Surrogate-model predictions for materials that may not exist (not calculations)

Q: What does ML-r²SCAN+U give for Ba6Ti4O13(O2) (space group C2/c) (remark: without LO-TO splitting)?
A: The top zone-centre optical mode is 873 cm⁻¹.

Task: estimate the ML-r2SCAN result for CaCu(TeO3)2 (space group C2/c).
Answer: shear elastic modulus 22.1 GPa

Q: What does ML-r2SCAN give for a Vac_Sn× center in Sc2SnN (space group P6_3/mmc, No. 194) (Sn-rich limit)?
A: The energy of formation is 2.11 eV.

Q: What does ML-r²SCAN+rVV10 with HSE06 band edges give for In4Sn3O12(01-1)/PbSe(111), lattice match 2?
A: The valence band lineup (In4Sn3O12 measured from PbSe) is -3.20 eV.

Task: estimate the ML-HSE06 result for Sr2SiHg2Pb2Se11 (space group Ama2, No. 40).
Answer: high-frequency relative permittivity 7.68

Task: estimate the ML-r²SCAN+rVV10 result for amorphous W50Sr39Al11 oxynitride with 35% N (remark: a learned potential made the glass).
Answer: energy of formation from the elements -2.21 eV atom⁻¹

Task: estimate the ML-r2SCAN result for Cu15In4Li (space group P4/mmm, No. 123).
Answer: plasma frequency ωp 8.10 eV

Q: What does ML-r²SCAN with hybrid band edges give for amorphous Ca0.7Al0.3O0.84N0.21 on GaN (remark: a learned potential made the glass; this method failed a lab check)?
A: The conduction band offset (CBO, Ca0.7Al0.3O0.84N0.21 minus GaN) is 1.00 eV.